Estimates for ideal, clean interfaces

{"formula": "tetragonal Mn2Au(110) on top of tetragonal AlInAs2(100) [zincblende (110)]", "xc": "ML-estimated r²SCAN+rVV10", "remark": "this method failed a lab check: work of separation", "work of separation W_sep [J/m2]": 1.5}
{"formula": "cubic MgAg(110) on top of CrB-type NiB(111)", "xc": "ML-estimated r²SCAN+rVV10", "work of separation W_sep [J/m2]": 2.33}